# Neural-network predictions for materials that may not exist (not first-principles results)

When Ce14Zr2Sb7RuO16 (I4/mmm) is calculated with ML-r²SCAN, the Young's modulus is 119 GPa.
When Mn3Al6Tc2Au3 (P-3m1) is calculated with ML-r²SCAN, the Young's modulus is 161 GPa.